Output of a DFT surrogate for possibly hypothetical materials (not calculations).

Calculations on a-SiO2/a-HfO2 (oxide layer: 50% Ra + 50% Zr) with ML-r²SCAN (remark: a learned potential made the glass; this method failed a lab check; the HfO2 is largely crystalline) yield a threshold shift of -0.739 V. Calculations on the Y2O3(110) (bixbyite structure)–Sn(100) interface with ML-r²SCAN+rVV10 (remark: this method failed a lab check) yield a work of separation of 0.84 J/m². With ML-HSE, we obtain for amorphous As57Ga11Se32 (remark: a learned potential made the glass) an estimated gap without tail states of 1.82 eV. Calculations on Fm-3m NbN(100) on P2/c ScTaO4(110) with ML-r²SCAN+rVV10 (remark: this method failed a lab check) yield a work of separation of 1.44 J/m². With ML-GGA-PBEsol, we obtain for the (10-15) surface of CsLuTa2Sb2 (space group P63/mmc) a work function of 2.96 eV. With ML-r²SCAN+U, we obtain for a neutral O vacancy in BiAlO3 (space group R-3c) (O-rich) a formation energy of 4.97 eV. Calculations on the Re-terminated ReB2(0001) (rhenium diboride structure)–Cr(110) interface with ML-r²SCAN+rVV10 (remark: this method failed a lab check) yield a work of separation of 5.10 J/m². With ML-r²SCAN, we obtain for La1 O3 Y1 (space group Cmcm, #63) a mean linear thermal expansion at 300 K of 9.2 ppm/K. Calculations on C2 N1 Ti6 (space group C2/m, #12) with ML-r²SCAN+D4 yield an estimated band gap of 0.00 eV. With ML-GGA-PBEsol, we obtain for Au3 Ga7 Mg6 Pd2 (space group P63mc, #186) a bulk modulus of 86 GPa. Calculations on Ag5 S18 Sb1 Zr7 (space group P21/c, #14) with ML-HSE06 with spin-orbit coupling yield an estimated band gap of 1.43 eV. With ML-r²SCAN+rVV10, we obtain for a TiC(100) contact to 1L α-In2Se3 (octahedral In down) a unrelaxed work of separation of 0.57 J/m².